Surrogate-model predictions

1. ScAl₃N₄(010) [wurtzite (11-20)]/rubidium selenide (111): ML-predicted r²SCAN+rVV10 work per unit area to separate the interface into two free surfaces 0.53 J/m^2